Machine-learning estimates, not calculations

At the ML-predicted r²SCAN+rVV10 level, 4H-CdBr₂(0001) [4H polytype] with an orthorhombic CrB(111) overlayer (remark: this method failed a lab check: work of separation) shows a W_sep of 0.3 J m⁻².
According to ML-predicted r²SCAN+rVV10, cubic Yb(111) with a MAX-phase Ti₂AlN(0001) overlayer has a W_sep of 2.6 J m⁻².